ML-r²SCAN predicts that AlAg2RhI2O11 (P6322) has an average lattice thermal conductivity κL at 300 K without isotope scattering (Boltzmann transport equation, r2SCAN) of 4 W m⁻¹ K⁻¹. ML-r²SCAN gives orthorhombic Li12Zn6P3Br6N11 (Cmc2_1, #36) an average lattice thermal conductivity κL at 300 K without isotope scattering (Boltzmann transport equation, r2SCAN) of 2.4 W m⁻¹ K⁻¹. ML-r²SCAN predicts that monoclinic HfPbO4 (P2/c, #13) has an average lattice thermal conductivity κL at 300 K without isotope scattering (Boltzmann transport equation, r2SCAN) of 8 W m⁻¹ K⁻¹. ML-r²SCAN+rVV10 predicts that rhombohedral CsRb2TlRe4Se10 (R3, #146) (temperature: 300) has an average lattice thermal conductivity κL at 300 K without isotope scattering (Boltzmann transport equation, r2SCAN) of 0.28 W m⁻¹ K⁻¹. ML-r²SCAN gives orthorhombic K3InGe4 (Pmmn, #59) (at 300 kelvin) an isotope-pure lattice thermal conductivity (LTC) of 0.8 W m⁻¹ K⁻¹. ML-r²SCAN predicts that tetragonal ordered ZnS0.2Se0.8 (I-4m2, #119) (at 300 kelvin) has an isotope-pure lattice thermal conductivity (LTC) of 15 W m⁻¹ K⁻¹. ML-r²SCAN gives trigonal Cs3Bi2F9 (P321, #150) (at 300 kelvin) an isotope-pure lattice thermal conductivity (LTC) of 0.4 W m⁻¹ K⁻¹. ML-r²SCAN+rVV10 gives SrLi2SnSe2S2 (C2) (at 300 K) an isotope-pure lattice thermal conductivity (LTC) of 1.3 W m⁻¹ K⁻¹. ML-r²SCAN+U predicts that CsLaMnCl6 (P312) (at 300 K) has an isotope-pure lattice thermal conductivity (LTC) of 0.6 W m⁻¹ K⁻¹. ML-r²SCAN+rVV10 gives tetragonal ordered ZnTe0.25S0.75 (I-42m, #121) (temperature: 300) an average lattice thermal conductivity κL at 300 K without isotope scattering (Boltzmann transport equation, r2SCAN) of 16 W m⁻¹ K⁻¹. ML-r²SCAN gives monoclinic ScGaO3 (P2_1, #4) an average lattice thermal conductivity κL at 300 K without isotope scattering (Boltzmann transport equation, r2SCAN) of 10 W m⁻¹ K⁻¹. ML-r²SCAN gives monoclinic TiNb6MoO20 (Pm, #6) (at 300 kelvin) an isotope-pure lattice thermal conductivity (LTC) of 3 W m⁻¹ K⁻¹. ML-r²SCAN+rVV10 predicts that hexagonal SrNdP2 (P-62m, #189) (at 300 kelvin) has an isotope-pure lattice thermal conductivity (LTC) of 6 W m⁻¹ K⁻¹. ML-r²SCAN+rVV10 predicts that monoclinic Na9GeBiSb3 (Cc, #9) (at 300 kelvin) has an isotope-pure lattice thermal conductivity (LTC) of 0.6 W m⁻¹ K⁻¹. ML-r²SCAN predicts that Rb2NaScF6 (Pmma) (at 300 K) has an isotope-pure lattice thermal conductivity (LTC) of 1.1 W m⁻¹ K⁻¹. ML-r²SCAN+rVV10 gives hexagonal ordered Rb2.5Li0.5Sb (P6_3/mmc, #194) (at 300 kelvin) an isotope-pure lattice thermal conductivity (LTC) of 0.6 W m⁻¹ K⁻¹. ML-r²SCAN+U gives inverse spinel magnesium ferrite (Imma, #74) (at 300 kelvin) an isotope-pure lattice thermal conductivity (LTC) of 24 W m⁻¹ K⁻¹. ML-r²SCAN gives triclinic Ge9Te16MoRu (P-1, #2) (temperature: 300) an average lattice thermal conductivity κL at 300 K without isotope scattering (Boltzmann transport equation, r2SCAN) of 1.5 W m⁻¹ K⁻¹. ML-r²SCAN gives monoclinic MnScTiO5 (Cc, #9) (at 300 kelvin) an isotope-pure lattice thermal conductivity (LTC) of 6 W m⁻¹ K⁻¹. ML-r²SCAN+U predicts that La2ZnMnO6 (R-3m) (at 300 K) has an isotope-pure lattice thermal conductivity (LTC) of 2.1 W m⁻¹ K⁻¹. ML-r²SCAN+rVV10 predicts that monoclinic Cu2CdGeTe3Se (Cm, #8) (at 300 kelvin) has an isotope-pure lattice thermal conductivity (LTC) of 4 W m⁻¹ K⁻¹. ML-r²SCAN gives Zn5InGaO8 (P21/m) (at 300 K) an isotope-pure lattice thermal conductivity (LTC) of 18 W m⁻¹ K⁻¹. ML-r²SCAN+rVV10 predicts that orthorhombic Gd2MgO4 (Pbam, #55) has an average lattice thermal conductivity κL at 300 K without isotope scattering (Boltzmann transport equation, r2SCAN) of 4 W m⁻¹ K⁻¹. ML-r²SCAN+rVV10 gives C14H14IN3 (P-1) (temperature: 300) an average lattice thermal conductivity κL at 300 K without isotope scattering (Boltzmann transport equation, r2SCAN) of 1.3 W m⁻¹ K⁻¹. ML-r²SCAN+rVV10 gives triclinic P4S10 (phosphorus pentasulfide) (P-1, #2) (at 300 kelvin) an isotope-pure lattice thermal conductivity (LTC) of 1.4 W m⁻¹ K⁻¹. ML-r²SCAN+rVV10 gives Hf(TeO3)2 (P21/c) (temperature: 300) an average lattice thermal conductivity κL at 300 K without isotope scattering (Boltzmann transport equation, r2SCAN) of 1.5 W m⁻¹ K⁻¹. ML-r²SCAN predicts that monoclinic Sr7Ca3Hg3P22 (P2_1, #4) has an average lattice thermal conductivity κL at 300 K without isotope scattering (Boltzmann transport equation, r2SCAN) of 0.7 W m⁻¹ K⁻¹. ML-r²SCAN gives LiHgZn3InS6 (P1) an average lattice thermal conductivity κL at 300 K without isotope scattering (Boltzmann transport equation, r2SCAN) of 3.1 W m⁻¹ K⁻¹. ML-r²SCAN predicts that orthorhombic In2SnS4 (Cmcm, #63) (at 300 kelvin) has an isotope-pure lattice thermal conductivity (LTC) of 1.1 W m⁻¹ K⁻¹. ML-r²SCAN predicts that cubic Mg6MnS8 (Fm-3m, #225) (at 300 kelvin) has an isotope-pure lattice thermal conductivity (LTC) of 6 W m⁻¹ K⁻¹. ML-r²SCAN+rVV10 gives monoclinic HgBeO2 (C2/m, #12) an average lattice thermal conductivity κL at 300 K without isotope scattering (Boltzmann transport equation, r2SCAN) of 17 W m⁻¹ K⁻¹. ML-r²SCAN+U gives SiMnO3 (R-3) (at 300 K) an isotope-pure lattice thermal conductivity (LTC) of 12 W m⁻¹ K⁻¹.